# Learned estimates of DFT results for known or invented materials (not simulated directly)

Y4Sb2BTe (P2/m) by ML-r²SCAN+rVV10 → mean interband ε2 from 800 to 2500 nm 11.0
CaAu5Ga (I-4m2) by ML-DFT-r2SCAN → mean interband ε2 from 800 to 2500 nm 44.3